Estimated by a model fitted to DFT

Crystal & Theory & Work of separation [J/m²] \\
\hline
Pd₂Si(0001) deposited on Zr(101̄1) & estimated r2SCAN+rVV10 & 3.93 \\